Wherever a method is named below, the value is a machine-learned estimate of what it would give, not a calculation or measurement. Some random noise has been added.

For reference, the ML-r2SCAN meta-GGA work of adhesion (energy per area to part the interface into relaxed surfaces, leaving the impurity where the energy is lower) for K(110) deposited over H at 1.17 monolayer coverage on WSi2(001) (remark: not checked against measurements) is 0.91 J/m².
The value we adopt for the ML-r2SCAN+rVV10 work of separation after relaxation of the Zn(0001)/NbB(111) junction incorporating H at 0.57 monolayer coverage (remark: this method has passed no lab check, and failed one on pairs that react) is 1.4 J/m².
Q: What is the ML-r2SCAN meta-GGA relaxed separation work (lower of the values for leaving the impurity on the film or on the substrate) for the Sn(100)/LiNbO3(11-20) stack with F at 7.3 atoms per nm² between the layers (remark: not checked against measurements)? A: about 1.0 J/m².
The relaxed separation work for Sn(100)/TaSi2(10-11) with Ti at 10.8 atoms per nm² between film and substrate (remark: not checked against measurements), according to ML-r2SCAN meta-GGA, is 3.12 J/m².
Checked the ML-r2SCAN+rVV10 relaxed adhesion energy (work per area to split the interface, minimized over which surface keeps the impurity) for a layer of Ag(111) on a substrate of WSi2(001) with 6.1 atoms/nm² of O sandwiched between them (remark: this method has passed no lab check, and failed one on pairs that react) and got 1.2 J/m².
Result for a layer of Pt(111) on a substrate of O-terminated PtCoO2(0001) with 4.2e14 atoms/cm² of S sandwiched between them (remark: this method has passed no lab check, and failed one on pairs that react), ML-r2SCAN+rVV10 level, impurity-modified work of separation: about 0.4 J/m².
With exchange and correlation described by ML-r2SCAN+rVV10, the relaxed separation energy per unit area for a film of CuAu(101) on Ru-terminated RuSi(111) with F at 0.19 monolayer coverage at the interface (remark: this method has passed no lab check, and failed one on pairs that react) is about 2.0 J/m².
ML-r2SCAN meta-GGA relaxed work of adhesion for the CoAl(110)/B-terminated ScB2(0001) stack with S at 12.9 atoms per nm² between the layers (remark: not checked against measurements): about 0.94 J/m².
In the case of the Rh(111)/KTaO3(110) interface with a sheet density of 5.9e14 F atoms per cm² (remark: not checked against measurements), the work of separation from ML-r2SCAN meta-GGA is about 1.67 J/m².
The predicted relaxed separation work for La2SiO5(100) coated with Pb(111), with 9.5 atoms of P per square nanometre at the boundary (remark: this method failed a lab check: a work of adhesion's change between two substrates), using ML-r2SCAN+rVV10, is 1.0 J/m².
For reference, the ML-r2SCAN meta-GGA interfacial work of separation for In(101) deposited over 8.6 atoms/nm² of F on B-terminated VB2(0001) (remark: not checked against measurements) is 1.1 J/m².
